- NaCa2ReN4 in Pmn21: ML-r²SCAN distance to the next conduction band 0.0 eV
- Ga2Te2S in Pnma: ML-r2SCAN+rVV10 distance to the next conduction band 0.0 eV
- BaCaI4 in P2/c, #13: ML-r2SCAN+rVV10 distance to the next conduction band 0.1 eV
- Ca6Si2NBr in P3m1, #156: ML-r²SCAN distance to the next conduction band 0.2 eV
- Y3MnGeWN7 in Cmc21, #36: ML-r²SCAN distance to the next conduction band 0.2 eV
- MgZn2S3 in Cmc21, #36: ML-r²SCAN distance to the next conduction band 0.9 eV
- Al4Zn15P6Se12 in P-4m2: ML-r2SCAN+rVV10 distance to the next conduction band 0.2 eV
- Na2BaZrSe4 in P2/m, #10: ML-r2SCAN+rVV10 distance to the next conduction band 1.1 eV
- CsAgYF5 in C2/c, #15: ML-r2SCAN+rVV10 distance to the next conduction band 2.0 eV
- RbKGeSe2S in C2/m, #12: ML-r2SCAN+rVV10 distance to the next conduction band 0.8 eV
- CuGaGeS4 in I-4, #82: ML-r²SCAN distance to the next conduction band 0.6 eV
- BaPb2(LaO3)2 in P-3, #147: ML-r2SCAN+rVV10 distance to the next conduction band 0.7 eV
- SrPb2(PO3)2 in P-3, #147: ML-r2SCAN+rVV10 distance to the next conduction band 0.9 eV
- H2C9N2O5F4 in P-6: ML-r2SCAN+rVV10 distance to the next conduction band 0.0 eV
- La2TaNbSe8 in Fmmm: ML-r²SCAN distance to the next conduction band 0.2 eV
- LiHoGeO4 in P-1, #2: ML-r²SCAN distance to the next conduction band 1.3 eV
- BeGaSiP3 in Cc, #9: ML-r2SCAN+rVV10 distance to the next conduction band 0.2 eV
- Rb4SnBr6 in P63mc, #186: ML-r2SCAN+rVV10 distance to the next conduction band 0.0 eV
- N9H27Pb4 in R-3, #148: ML-r2SCAN+rVV10 distance to the next conduction band 0.4 eV
- F2S in Cm, #8: ML-r2SCAN+rVV10 distance to the next conduction band 0.7 eV
- Cs3SnAuI2Br4 in I4/mmm, #139: ML-r2SCAN+rVV10 distance to the next conduction band 0.6 eV
- Cs8TeSe3 in Pm-3m: ML-r²SCAN distance to the next conduction band 0.4 eV
- In4Si2O7S3 in I41/amd: ML-r²SCAN distance to the next conduction band 0.7 eV
- RbBiTeS in R3m, #160: ML-r2SCAN+rVV10 distance to the next conduction band 1.1 eV